Estimated by a model fitted to DFT

| Crystal | Space group | Case | Theory | Defect-pair binding energy for Lu_Hf(-1) + Ta_Hf(-1) → Lu_Hf–Ta_Hf(-2) [eV] |
|---|---|---|---|---|
| HfO2 | Pca21 | complex of a Lu_Hf substitution and Ta on the Hf site | ML-HSE06 | -0.09 |